Properties predicted by machine learning for possibly hypothetical materials (not calculations).

At the ML-DFT (r2SCAN) level, YbPdZn (P-62m, hexagonal) shows a Drude plasma energy ħΩ_p of 3.36 eV.
According to ML-DFT (r2SCAN), the interface between TcTi and HfO2 (remark: a learned potential made the glass) has a work of separation with slabs frozen at the interface geometry of 3.31 J/m².
At the ML-HSE06+SOC level, the AlAs1−xSbx (x = 0.1875)/ZnxMg1−xSe (x = 0.0625) interface grown on GaAs(001) (remark: this method failed a lab check) shows a conduction band offset E_c(Zn0.0625Mg0.9375Se) − E_c(AlAs0.8125Sb0.1875) of 0.09 eV.
According to ML-r2SCAN+rVV10, monolayer ZrS3 on MoSi2(110) has an unrelaxed interfacial cleavage energy of 1.48 J/m².